Neural-network predictions for known or invented materials (not simulated directly):

[ML-r²SCAN+rVV10] rock-salt TbAs(100) on a hexagonal Na3As(0001) substrate (remark: this method failed a lab check): work of separation = 0.6 J/m²
[ML-hybrid DFT (HSE06)] Ca8PoS7 (R-3m, #166), Na-for-Ca substitution (remark: further charges may be stable): trap level E_t − E_v (0/-) = 0.1 eV
[ML-DFT (r2SCAN)] PbCuGe2O6 (P21/c): ΔE_f = -1.5 eV per atom
[ML-DFT (r2SCAN)] CuAlSeS (Cc, #9): ion-clamped dielectric constant (r²SCAN) = 6.5
[ML-DFT (r2SCAN)] AlIn6GaB4Se4 (Ima2, #46): predicted energy gap = 0.0 eV
[ML-r²SCAN+U+rVV10] NiTeO2 (Pbca, #61): hole effective mass = 2.1 m_e
[ML-r²SCAN and HSE06] GdAlO3 (gadolinium orthoaluminate) (Cc, #9): optical permittivity ε_opt = 3.4
[ML-r²SCAN with hybrid band edges] CaZrO3 gate dielectric on monolayer MoS2 (remark: a learned potential made the glass; this method failed a lab check): conduction-band offset ΔE_c (CaZrO3 relative to MoS2) = 3.2 eV